- Eu2KCsBr3F3 [P-1]: ML-DFT-HSE06 ε_∞ 2.70